the CaSnO3(001)–V(110) interface was studied in ML-r2SCAN+rVV10 (remark: this method failed a lab check), where its work of adhesion (at most twice the metal's surface energy) equals 3.92 J/m².
the MoSi2(101)–Ir(001) interface was studied in ML-r2SCAN+rVV10 (remark: this method failed a lab check), where its work of adhesion (at most twice the metal's surface energy) equals 5.2 J/m².
the V-terminated V2AlC(0001)–Ir(001) interface was studied in ML-r2SCAN+rVV10 (remark: this method failed a lab check), where its work of adhesion (at most twice the metal's surface energy) equals 6.3 J/m².
Within ML-r2SCAN+rVV10, the GaPO4(01−12)–Sb(0001) interface (remark: this method failed a lab check) is found to have a work of adhesion (at most twice the metal's surface energy) of 0.317 J/m².